* Hf(0001) on TiO2(110) (brookite structure): ML-r2SCAN+rVV10 (remark: this method failed a lab check) interface separation energy 2.95 J/m^2
* non-crystalline As₅Sb₂₉Se₆₆: ML-r2SCAN+D3 (remark: a learned potential made the glass) formation energy per atom (ΔEf) -0.11 eV/atom
* CoAl(110) on SiO2(0001) (quartz structure): ML-r2SCAN+rVV10 with HSE06 band edges electron injection barrier 2.91 eV
* triclinic CsTaBi₂Te₂O₈ (P1̄): ML-r2SCAN, averaged at 300 K, over all directions average hole effective mass 2.72 mₑ
* CaW3P3 (P21/m): ML-HSE06 estimated band gap 0.00 eV
* orthorhombic Zn₂GaO₂N (Cmc2₁), Hᵢ defect: an ML model of the study of a defect (r2SCAN, against HSE06's band edges) (remark: further charges may be stable) defect formation enthalpy at mid-gap EF under the growth conditions most favourable to the defect 0.50 eV
* YAuGeTe3 (Cmcm): ML-r2SCAN+rVV10 bulk modulus K 42.9 GPa
* orthorhombic Hg₂InCl (Cmcm): ML-HSE06 estimated band gap 0.00 eV
* ScBeGaSi4N8 (Cc): an ML model of a calculation of effective masses (r2SCAN on HSE06's structure, without spin-orbit coupling) average hole effective mass 2.71 mₑ
* K3CoGe4 (Pnma), (101) surface, from the bulk band edges: ML-HSE06 IP 2.74 eV
* amorphous Ga0.9Hf0.1O1.13N0.28 on 4H-SiC: ML-r2SCAN with hybrid band edges (remark: a learned potential made the glass; this method failed a lab check) conduction band discontinuity ΔEc (positive if higher in Ga₀.₉Hf₀.₁O₁.₁₃N₀.₂₈) -0.95 eV
* Ti₃AlC(110)/CaSO₄(001) contact: ML-r2SCAN+rVV10 with HSE06 band edges (remark: this method failed a lab check) electron injection barrier 2.21 eV
* monoclinic Tb₄MgTe₇ (C2/m): ML-r2SCAN+rVV10 (remark: 4f levels left out) estimated band gap 0.50 eV
* tetragonal MgIr₂Ge₂ (I4/mmm): ML-r2SCAN direction-averaged coefficient of linear thermal expansion (CLTE) at room temperature 10.9 ppm/K
* triclinic InCu₃Si₃As₂S₁₂ (P1̄): ML-r2SCAN+rVV10 lattice contribution to the thermal conductivity at room temperature (directional average, single isotope per element, r2SCAN + BTE) 1.55 W/mK
* monoclinic MnGe₂O₄·2H₂O (C2/c), (100) slab, from the bulk band edges: ML-HSE06 IP 5.77 eV
* monoclinic Sr₄ZnGa (C2/m): ML-r2SCAN bulk modulus K 18.5 GPa
* a-SiO₂/a-HfO₂ interface with Nb–Th oxide interlayer (cation ratio 75:25): ML-r2SCAN (remark: a learned potential made the glass; this method failed a lab check; the HfO2 is largely crystalline) ΔVth -0.201 V
* orthorhombic Mg₂HgBe₂Te₅ (Pmm2), Al_{Mg} defect, growth conditions most conducive to defect formation: ML-r2SCAN+rVV10 with HSE06 band edges (remark: further charges may be stable) defect formation enthalpy with the Fermi energy at midgap 0.45 eV
* amorphous Sb5Ga4S45Si46: ML-r2SCAN with HSE06's shift (remark: a learned potential made the glass; this method failed a lab check) estimated Tauc gap 1.92 eV
* Ba2YFeO5 (Cmc21), at 300 K: ML-r2SCAN+U lattice thermal conductivity κl in the absence of isotopic disorder 3.03 W/mK
* hexagonal HfSc₅ (P6/mmm), neutral v_{Hf} defect, Hf-rich growth conditions: ML-r2SCAN E_f 2.44 eV
* AuBe on amorphous Al2O3: ML-r2SCAN (remark: a learned potential made the glass; this method failed a lab check) effective work function of the metal on the dielectric 4.06 eV
* Y₅Si₃/ZnSe(001) Schottky junction: ML-r2SCAN specific interfacial energy -1.43 J/m^2
* Zr₃Ga₂/β-Ga₂O₃(001) Schottky junction: ML-r2SCAN specific interfacial energy -1.83 J/m^2
* tetragonal Nb₃VO₁₀ (P4̄), Ti_{V} defect, growth conditions most conducive to defect formation: ML-r2SCAN with HSE06 band edges (remark: further charges may be stable) defect formation enthalpy with the Fermi energy at midgap 1.01 eV
* monoclinic Sc₂AlVO₆ (P2₁/c): ML-r2SCAN+U estimated band gap 1.56 eV
* tetragonal Be₄O₃Se (P4̄m2), (114) slab: ML-r2SCAN IP 5.85 eV
* tetragonal ScMgSn₂ (P4/mmm), (110) slab: an ML model of the study of adsorption in HSE06+D4 (starting from r2SCAN's structures) H adsorption energy (HSE06+D4) -0.13 eV
* AlAsSb (31.25% Sb)/InAlP (68.75% In) heterostructure, strained to InAs (001): ML-HSE06+SOC (remark: this method failed a lab check) conduction band discontinuity ΔEc (positive if higher in In₀.₆₈₇₅Al₀.₃₁₂₅P) -0.11 eV
* monoclinic SrCuAsSe₃ (Pc): ML-r2SCAN heat of formation -0.87 eV/atom
* Ti (P63/mmc), dilute Ca solute: ML-r2SCAN solution energy referenced to the solute's elemental chemical potential 2.17 eV